- KLiCeCrTe2O7 in No. 149: ML-r2SCAN electron effective mass 7.4 m_e
- monolayer phosphorene on Sn(100): ML-r2SCAN+rVV10 unrelaxed work of separation W_sep 0.46 J m-2